Estimates for ideal, clean interfaces

compound  method  remark  ideal work of separation [J m⁻²]
P42/mnm SnO2(100) grown on Fm-3m TbN(100)  ML-r2SCAN+rVV10  -  1.53
P63/mmc Mg(0001) grown on Pm-3n Nb3Ge(100)  ML-r2SCAN+rVV10  -  2.11
Fm-3m Pt(111) grown on I-42m Zr3GeO8(101)  ML-r2SCAN+rVV10  this method failed a lab check: work of separation  1.59
Cmce Ba2PdF6(100) grown on F-43m ZnTe(100)  ML-r2SCAN+rVV10  -  0.92